Surrogate-model predictions

V (110) bonded to B-terminated W$_2$B (001)
functional: ML-predicted r2SCAN+rVV10
remark: this method has passed no lab check, and failed one on pairs that react
work of separation: 5.73 J/m²

Pnma IrGe(011) on Pnma Ni2Si(101)
functional: ML-predicted r2SCAN+rVV10
work of separation: 3.13 J/m²

tetragonal HgI$_2$ (001) covered by hexagonal V$_2$AlC (10$\bar{1}$0)
functional: ML-predicted r2SCAN+rVV10
remark: this method failed a lab check: work of separation
work of separation: 0.94 J/m²

hexagonal CuI (10$\bar{1}$0) covered by tetragonal NbAs (001)
functional: ML-predicted r2SCAN+rVV10
remark: this method failed a lab check: work of separation
work of separation: 2.04 J/m²

Pd (111) bonded to Sr$_2$TiO$_4$ (001)
functional: ML-predicted r2SCAN+rVV10
remark: this method failed a lab check: a work of adhesion's change between two substrates
work of separation: 1.12 J/m²

cubic Rh (100) covered by cubic Cu$_3$Au (100)
functional: ML-predicted r2SCAN+rVV10
work of separation: 5.04 J/m²

hexagonal Tl (10$\bar{1}$1) covered by hexagonal Ru (0001)
functional: ML-predicted r2SCAN+rVV10
work of separation: 2.35 J/m²

Pm-3m HfRu(110) on P63/mmc MoTe2(0001)
functional: ML-predicted r2SCAN+rVV10
remark: this method failed a lab check: work of separation
work of separation: 1.39 J/m²

cubic AlSb (110) covered by cubic Y$_2$O$_3$ (110)
functional: ML-predicted r2SCAN+rVV10
work of separation: 0.88 J/m²

cubic Lu$_2$O$_3$ (100) covered by orthorhombic NbB (010)
functional: ML-predicted r2SCAN+rVV10
remark: this method failed a lab check: work of separation
work of separation: 1.65 J/m²

monoclinic Ca$_3$WO$_6$ (010) covered by cubic KZnF$_3$ (110)
functional: ML-predicted r2SCAN+rVV10
work of separation: 1.87 J/m²

R-3m LiCoO2 (10-14)/I4mm Pb2ZrTiO6 (100) [perovskite (110)] stack
functional: ML-predicted r2SCAN+rVV10
work of separation: 0.99 J/m²

rhombohedral RbIO$_3$ (11$\bar{2}$0) covered by trigonal Ti$_2$O (0001)
functional: ML-predicted r2SCAN+rVV10
remark: this method failed a lab check: work of separation
work of separation: 6.87 J/m²

I4/mcm W2B(101) on I-4 ZnGa2Se4(100)
functional: ML-predicted r2SCAN+rVV10
remark: this method failed a lab check: work of separation
work of separation: 1.88 J/m²

Sc (0001) bonded to LaGaO$_3$ (120)
functional: ML-predicted r2SCAN+rVV10
remark: this method failed a lab check: a work of adhesion's change between two substrates
work of separation: 3.06 J/m²

hexagonal AuSn (0001) covered by cubic LaSe (100)
functional: ML-predicted r2SCAN+rVV10
work of separation: 1.65 J/m²

P-1 HfZrO4(101) [baddeleyite (-101)] on P-3m1 SrZn2As2(10-11)
functional: ML-predicted r2SCAN+rVV10
work of separation: 0.95 J/m²

cubic Al (111) covered by orthorhombic NiB (111)
functional: ML-predicted r2SCAN+rVV10
work of separation: 2.59 J/m²

trigonal Ti$_6$O (0001) covered by tetragonal IrO$_2$ (110)
functional: ML-predicted r2SCAN+rVV10
work of separation: 6.59 J/m²

cubic ScPt (110) covered by orthorhombic NiGe (101)
functional: ML-predicted r2SCAN+rVV10
work of separation: 2.66 J/m²

orthorhombic GeF$_2$ (101) covered by tetragonal Hf$_2$Ge (112)
functional: ML-predicted r2SCAN+rVV10
remark: this method failed a lab check: work of separation
work of separation: 3 J/m²

Fd-3m HfW2(100) on Pnma IrGe(011)
functional: ML-predicted r2SCAN+rVV10
work of separation: 4.66 J/m²

P4/nmm ZrS(001) on Cmcm TaB(001)
functional: ML-predicted r2SCAN+rVV10
work of separation: 2.05 J/m²

rhombohedral CuFeO$_2$ (01$\bar{1}$2) covered by tetragonal In (101)
functional: ML-predicted r2SCAN+rVV10
remark: this method failed a lab check: work of separation
work of separation: 0.81 J/m²